Calculated results with some random noise added

approximate HSE06 hybrid DFT run on Cu2O (Pn-3m), Zn on Cu's site next to interstitial H finished: (+2/+1) CTL above the VBM = -0.24 eV